Estimated by a model fitted to DFT

| formula | space group | system | theory | result |
|---|---|---|---|---|
| alpha-quartz SiO2 | - | beryllium–fluorine complex (Be(i)–F(i)) | surrogate HSE06 | Eb for Be(i)^× + F(i)′ ⇌ (Be(i)-F(i))′ (positive = bound) 0.5 eV |
| C | Fd-3m | nitrogen–oxygen complex (N(C)–O(C)) | ML-HSE06 | Eb for N(C)^• + O(C)^× ⇌ (N(C)-O(C))^• (positive = bound) 2.51 eV |
| corundum (Al2O3) | - | indium–yttrium complex (In(Al)–Y(Al)) | estimated HSE06 | Eb for Fermi level at the conduction band minimum (positive = bound) 0.54 eV |
| hexagonal La2O3 | P-3m1 | As on O's site next to Ga on La's site | estimated HSE06 | Eb for As(O)^• + Ga(La)^× ⇌ (As(O)-Ga(La))^• (positive = bound) 1.4 eV |